formula & symmetry & method & static dielectric constant \\
\hline
YBi3Cr4O12 & P-6 & ML-r²SCAN+U and HSE06 & 36 \\
HfTa2ZnGeO10 & C2/c & ML-r²SCAN+U and HSE06 & 26 \\
Ba3Ti2O7 & Pmc2_1 & ML-HSEsol & 40 \\
CaLa2MgFe2Sn2O12 & Pc & ML-r²SCAN+U, with HSE06's ε∞ & 23 \\
Zn16Hf7NbO32 & C2/m & ML-DFT-r2SCAN & 16 \\
Li8Te2SeS & I4/mmm & ML-DFT-r2SCAN & 10 \\
YIn3O6 & P2/c & ML-r²SCANh & 13 \\
CsRb2MoO5 & I4/mcm & ML-r²SCAN+U and HSE06 & 8 \\
Sr2Hf3O8 & C2/m & ML-r²SCAN0 & 13 \\
La2AsPN4 & C2/c & ML-DFT-r2SCAN & 19 \\
Sr2CdAsN & P21/m & ML-r²SCAN and r²SCAN+rVV10 & 18 \\
ScCO & C2/m & ML-DFT-r2SCAN & 14 \\
Cr(RaH4)2 & C2/c & ML-r²SCAN+U and HSE06 & 11 \\
NiIn2O4 & Imma & ML-r²SCAN+rVV10 & 11 \\
LaPO4 & I41/a & ML-DFT-r2SCAN & 13 \\
Ca2Zn2As2O & P6_3/mmc & ML-DFT-r2SCAN & 18 \\